compound & space group & functional & electron effective mass for density of states calculations [m_0] \\
\hline
SrCuSi(PN₄)₃ & R3 & ML-r2SCAN+U & 8.6 \\
MgGeO₂ & R3 & ML-r2SCAN+U & 1.71 \\
Ba₂SeO₅ & R3̄m & ML-r2SCAN & 0.62 \\
Ga₂AlScS₆ & Fdd2 & ML-r2SCAN+rVV10 & 1.81 \\
YGeCl6 & C2 & ML-r2SCAN+rVV10 & 4.4 \\
ordered Ba₀.₅Sr₀.₅MgZnS₃ & P2₁ & ML-r2SCAN & 0.45 \\
Ac₂S₃ & Pnma & ML-r2SCAN+rVV10 & 0.48 \\
C₅H₆AgN₃O₂ & Fdd2 & ML-r2SCAN+rVV10 & 6.1 \\